zinc molybdate (ZnMoO4) (P-1), (001) facet | ML-r²SCAN | valence band maximum below the vacuum level 7.93 eV
Ga0.41Ge0.2Zn0.2W0.19Ox glass | ML-r²SCAN with HSE06's shift (remark: a learned potential made the glass; this method failed a lab check) | predicted optical band gap Eg from the Tauc plot 4.20 eV
CuCo6Al5 (Cmmm) | ML-r²SCAN | Drude plasma frequency 3.86 eV
In0.1875Al0.75Ga0.0625N–AlGaN (Al fraction 0.375) heterointerface on a (0001) GaN substrate | ML-HSE06 + SOC (remark: this method failed a lab check) | Ec(second layer) - Ec(first layer) 0.14 eV
film of TiAl3 on GaAs(100) | ML-r²SCAN with HSE06 band edges (remark: this method failed a lab check) | φBn 0.44 eV
YSbO4 (P2/c) | ML-HSE | predicted E_gap 4.47 eV
SrSb2O4 (P21/m) | ML-r²SCAN+U, with HSE06's ε∞ | static relative permittivity 11.8
BiSc3Al4O12 (R32) | ML-r²SCAN | hole effective mass 2.09 m0